- AuIn₂/H-terminated diamond(100): ML-r2SCAN with HSE06 band edges (remark: this method failed a lab check) electron barrier height 4.9 eV
- Zn0.875Mg0.125Se/Al0.6875Ga0.3125As on GaAs(001): ML-HSE06 + SOC (remark: this method failed a lab check) band offset CBM(Al₀.₆₈₇₅Ga₀.₃₁₂₅As) − CBM(Zn₀.₈₇₅Mg₀.₁₂₅Se) 0.3 eV